Estimated by a model fitted to DFT

Compound, Space group, Case, Method, Remark, Result
HfO2, Pca21, Al substituting for Hf next to S on the O site, ML-predicted HSE06, shallow levels aren't counted, thermodynamic charge transition level (+5/+3) from the valence band 1.23 eV
3C-SiC, F-43m, 1NN complex of N at a site normally held by Si with substitutional Be on the Si site, ML-predicted HSE06, -, charge-neutral pair binding energy 2.46 eV
zinc-blende GaAs, -, B on Ga's site next to Li on Ga's site, ML-predicted HSE06, -, complex binding energy for total charge -1 0.14 eV
InGaZnO4, P2/m, "single Se atom replacing O as a nearest neighbour of K at an interstitial site, an ordered alloy", ML-predicted HSE06, shallow levels aren't counted, transition level above valence band (+2/+1) 0.56 eV
alpha-GaN, -, Fe atom occupying a Ga site next to Si at a N site, estimated HSE06, shallow levels aren't counted, thermodynamic charge transition level (0/-1) from the valence band 2.03 eV
wurtzite ZnO, -, single Cl atom replacing O immediately neighbouring substitutional In on the Zn site, ML-predicted HSE06, -, binding energy (Fermi level at the conduction band's bottom) -0.79 eV
Si3N4, P63/m, "interstitial Fe in the +3 charge state, β-phase", ML-predicted r2SCAN, -, migration barrier 0.54 eV
bulk 2H-MoS2, -, substitutional C on the S site in the first coordination shell of an interstitial N atom, ML-estimated HSE06, -, binding energy with pair and constituents neutral 2.19 eV
diamond, -, first-neighbour pair formed by the B_C substitutional defect and a single K interstitial, surrogate HSE06, -, binding energy when E_F lies at the valence band's top 1.24 eV
ZrO2, -, "Si on interstitial sites in charge state -2, monoclinic", estimated r2SCAN, -, migration barrier 1.92 eV
bixbyite In2O3, -, +3 state of Pd in interstitial configuration, ML-predicted HSE06, -, migration barrier 1.3 eV
hexagonal BN, -, interstitial F next to F substituting for N, ML-estimated HSE06, -, "energy lowering upon pairing, F_N(0) + F_i(-1) → F_N–F_i(-1) 1.72 eV"
wurtzite AlN, -, Sn substituting for Al beside B replacing an Al atom, estimated HSE06, shallow levels aren't counted, charge transition level (+1/-1) below the conduction band minimum 1.33 eV
WSe2, P63/mmc, "Hf migration by the interstitial mechanism, bulk 2H, charge +1", surrogate HSE06, -, kinetic barrier to long-range diffusion 1.9 eV
ZB InP, -, Al on In's site next to N on P's site, ML-estimated HSE06, -, binding energy (positive if they attract) (Fermi level at mid-gap) 0 eV
rhombohedral LaAlO3, -, calcium in place of one lanthanum atom beside an Ag_La substitution, ML-estimated HSE06, shallow levels aren't counted, E(-1/-2) − E_VBM 0.96 eV
cuprite Cu2O, -, first-neighbour pair formed by Lu substituting for Cu and the Ca-on-Cu substitution, ML-HSE06, -, binding energy (positive if they attract) (between neutral defects) 0.56 eV
HfZrO4, Pc, "one Se atom in place of a host O atom and Li at a site normally held by Hf side by side, an ordered alloy", estimated HSE06, -, pair binding energy at total charge +3 4.89 eV
CaF2, Fm-3m, "migration of interstitial Sn, fluorite-type, charge +2", surrogate r2SCAN, -, migration energy 1.84 eV
diamond-cubic Ge, Fd-3m, complex of fluorine at a germanium site and indium on the germanium site, ML-HSE06, -, binding energy (positive if they attract) (between neutral defects) 1.98 eV
α-quartz SiO2, P3221, Sb atom occupying a Si site next to Si at an O site, ML-HSE06, -, binding energy (positive if they attract) (Sb_Si(0) + Si_O(0) → Sb_Si–Si_O(0)) 3.77 eV
Si-I, -, "complex of an extra, interstitial Co atom and a Cu interstitial", ML-HSE06, -, binding energy of the pair in charge state +2 -0.18 eV
theta-Al2O3, C2/m, Sc occupying one Al site directly beside F substituting for O, ML-estimated HSE06, shallow levels aren't counted, (+1/-1) level measured from the valence band maximum 5.7 eV
ceria (CeO2), Fm-3m, nearest-neighbour configuration of a single Al atom replacing Ce and Si at a site normally held by O, ML-estimated HSE06, shallow levels aren't counted, transition level above valence band (+5/+3) 1.76 eV